Surrogate-model predictions

formula & theory & remark & work of separation [J/m²] \\
\hline
tetragonal ZrH$_2$ (101)/half-Heusler DyNiSb (110) interface & ML-r²SCAN+rVV10 & this method failed a lab check: work of separation & 1.82 \\
Fm-3m DyH2(110) on Pnma BaCu2S2(001) & ML-r²SCAN+rVV10 & this method failed a lab check: work of separation & 1.81 \\
WC-type ZrTe (10$\bar{1}$1)/monoclinic Pd$_5$B$_2$ (100) interface & ML-r²SCAN+rVV10 & - & 3.03 \\
β-W (111)/cubic TbHg (100) interface & ML-r²SCAN+rVV10 & - & 4 \\